Estimates for ideal, clean interfaces

- tetragonal Mn<sub>2</sub>Au (001)/tetragonal RuIn<sub>3</sub> (001) junction: estimated r2SCAN+rVV10 (remark: this method failed a lab check: work of separation) work of separation 2.47 J/m²
- body-centered tetragonal In (101)/hexagonal LiPd (10-10) junction: estimated r2SCAN+rVV10 work of separation 2.63 J/m²